## interface of In0.5625Al0.125Ga0.3125As with In0.25Al0.125Ga0.625As0.1875Sb0.8125 on a (001) GaSb substrate
ML-HSE06 with spin–orbit coupling results
remark: this method failed a lab check
electron barrier from the first layer into the second: 0.56 eV

## interface of In0.5Ga0.5As0.75Sb0.25 with InxAl1−xAs (x = 0.25) on a (001) GaSb substrate
ML-HSE06 with spin–orbit coupling results
remark: this method failed a lab check
electron barrier from the first layer into the second: 0.74 eV

## interface of GaAs1−xPx (x = 0.5625) with In0.125Al0.75Ga0.125As on a (001) InP substrate
ML-HSE06 with spin–orbit coupling results
remark: this method failed a lab check
electron barrier from the first layer into the second: 0.30 eV

## interface of InxGa1−xSb (x = 0.1875) with AlN on a (001) InP substrate
ML-HSE06 with spin–orbit coupling results
remark: this method failed a lab check
electron barrier from the first layer into the second: 0.59 eV